Surrogate-model predictions

Task: estimate the estimated DFT-HSE06 result for Be on Hf's site next to Re on Hf's site in monoclinic HfO2 (P21/c).
Answer: binding energy (positive if they attract) (Be_Hf(-2) + Re_Hf(+2) → Be_Hf–Re_Hf(0)) 1.33 eV